Machine-learning estimates, not calculations

- HfSiO4 [I41/amd], Se on O's site next to Ti on Hf's site: ML-HSE06 E<sub>b</sub> for (Se<sub>O</sub>–Ti<sub>Hf</sub>)<sup>0</sup> from Se<sub>O</sub><sup>0</sup> + Ti<sub>Hf</sub><sup>0</sup> (positive means attraction) 0.74 eV
- θ-Al2O3 [C2/m], Mn on Al's site next to interstitial Al: ML-predicted HSE06 E<sub>b</sub> for (Mn<sub>Al</sub>–Al<sub>i</sub>)<sup>+2</sup> from Mn<sub>Al</sub><sup>-1</sup> + Al<sub>i</sub><sup>+3</sup> (positive means attraction) 2.96 eV
- monoclinic hafnium zirconate [Pc, No. 7], gallium-oxygen pair (Ga<sub>Zr</sub>–O<sub>Zr</sub>), an ordered alloy: ML-predicted HSE06 E<sub>b</sub> for neutral defects (positive means attraction) 1.17 eV
- rutile tin(IV) oxide [P4<sub>2</sub>/mnm, No. 136], oxygen vacancy defect adjacent to vanadium in an interstitial position: ML-predicted HSE06 E<sub>b</sub> for neutral defects (positive means attraction) 1.09 eV